Estimated by a model fitted to DFT

- orthorhombic PtGe(001)/cubic NdZn(110) interface: ML-estimated r²SCAN+rVV10 work of separation 2.53 J/m²
- Fd-3m SrPd2(110) on Pbam Ca2SnO4(101): ML-estimated r²SCAN+rVV10 (remark: this method failed a lab check: work of separation) work of separation 1.53 J/m²
- Im-3m Nb(110) on I4/mmm Th2N2Te(102): ML-estimated r²SCAN+rVV10 (remark: this method failed a lab check: work of separation) work of separation 1.66 J/m²
- P4/nmm PbClF(001) on P4mm PbTiO3(100): ML-estimated r²SCAN+rVV10 work of separation 0.79 J/m²
- cubic MgPd(111)/hexagonal Nb5N6(0001) interface: ML-estimated r²SCAN+rVV10 work of separation 2.25 J/m²
- C2/m Sr2Ru3O10(10-1) on Amm2 BaTiO3(010): ML-estimated r²SCAN+rVV10 (remark: this method failed a lab check: work of separation) work of separation 1.67 J/m²
- Fm-3m Pd(110) on Pnma BaCl2(001): ML-estimated r²SCAN+rVV10 (remark: this method failed a lab check: work of separation) work of separation 0.9 J/m²
- tetragonal Pt3Ge(101)/cubic NbRh3(111) interface: ML-estimated r²SCAN+rVV10 work of separation 4.47 J/m²
- Pmmn Cu3Ge(001) on Fm-3m ZrN(100): ML-estimated r²SCAN+rVV10 work of separation 1.92 J/m²
- Sr(001)/TaB(111): ML-estimated r²SCAN+rVV10 (remark: this method has passed no lab check, and failed one on pairs that react) work of separation 1.84 J/m²
- cubic Ra(110)/monoclinic Ni3Sn4(001) interface: ML-estimated r²SCAN+rVV10 work of separation 1.49 J/m²
- rhombohedral B13C2(0001)/trigonal MgAl2C2(0001) interface: ML-estimated r²SCAN+rVV10 (remark: this method failed a lab check: work of separation) work of separation 2.97 J/m²